Properties predicted by machine learning (not simulated directly):

According to ML-r²SCAN shifted to the HSE06 gap, RbTlRe2O8 (P-3m1) has a birefringence Δn at 589 nm of 0.0122.
According to ML-r²SCAN shifted to the HSE06 gap, Ba1 O13 Si3 Y4 (P6$_3$, no. 173) has a birefringence Δn at 589 nm of 0.0179.